Surrogate-model predictions

3C-SiC, B_Si-Ga_C complex by ML-estimated HSE06 (remark: shallow levels aren't counted) → distance of the 0/-1 level below the conduction band 0.84 eV
monoclinic HfO2, complex of Nb at a Hf site and Nb in place of one Hf atom by estimated HSE06 (remark: shallow levels aren't counted) → +2/+1 thermodynamic level below the CBM 2.18 eV
ZB GaAs, Cl on As's site next to Cl on As's site by ML-estimated HSE06 (remark: shallow levels aren't counted) → charge transition level (+2/0) below the conduction band minimum 0.32 eV
wurtzite AlN, La substituting for Al paired with P on the N site by surrogate HSE06 (remark: shallow levels aren't counted) → depth of the +4/+3 level below the CBM 5.23 eV